Output of a DFT surrogate for real and hypothetical materials (not first-principles results):

| crystal | space group | method | remark | result |
|---|---|---|---|---|
| W2HfBaO6 | Amm2, No. 38 | ML-HSE06 | - | predicted band-gap energy 1.83 eV |
| a-Ti0.68Lu0.15In0.09Zr0.08O1.88 | - | ML-r2SCAN+rVV10 | a learned potential made the glass | E_form -3.33 eV/atom |
| Rh7Pt2IrFe(113) surface | P4/mmm, No. 123 | ML-r2SCAN | - | S adsorption energy (r2SCAN) -2.48 eV |
| In7Ag2Ca3 | R-3m, No. 166 | ML-HSE06 | - | predicted band-gap energy 0.00 eV |
| Al3Ti(112) surface | I4/mmm, No. 139 | an ML model of the study of adsorption in HSE06 (starting from r2SCAN's structures) | - | E_ads of OH (HSE06) -1.32 eV |
| interface of InxGa1−xAs (x = 0.5) with Al0.875Ga0.125As0.6875Sb0.3125, coherently strained to (001)-oriented GaAs | - | ML-HSE06 + spin-orbit coupling | this method failed a lab check | valence band discontinuity ΔEv (positive if higher in In0.5Ga0.5As) 0.08 eV |
| BaSr2Cr2O9 | Cm | ML-G0W0 with spin-orbit coupling | - | predicted band-gap energy 5.01 eV |
| a-Al0.48Si0.22Se0.3 | - | ML-r2SCAN+rVV10 | a learned potential made the glass | E_form -0.38 eV/atom |
| Au8Mn(110) surface | I4/mmm, No. 139 | ML-r2SCAN | - | H adsorption energy (r2SCAN) 0.11 eV |
| Mg3GaN | Pm-3m | ML-PBEsol | - | bulk resistivity at room temperature 15.6 uOhm cm |
| PdSrCa2 | I4/mmm, No. 139 | ML-r2SCAN | - | plasma frequency ωp 3.04 eV |
| MgSb2O6 | P-31m, No. 162 | ML-r2SCAN+rVV10 | - | K0 133 GPa |
| Fm-3m CrN(100) on Fm-3m MgS(100) | - | ML-r2SCAN+rVV10 | this method failed a lab check | work of separation W_sep 1.02 J/m2 |
| CaSr2TeO6 | R-3, No. 148 | ML-r2SCAN | without LO-TO splitting | highest optical phonon frequency at Γ 751 cm⁻¹ |
| InTe(111) on a BaAl2O4(0001) substrate | - | ML-r2SCAN+rVV10 with HSE06 band edges | this method failed a lab check | Schottky barrier Φn 1.88 eV |
| V2ZrCaO8 | I-4m2, No. 119 | ML-r2SCAN | without LO-TO splitting | highest optical phonon frequency at Γ 939 cm⁻¹ |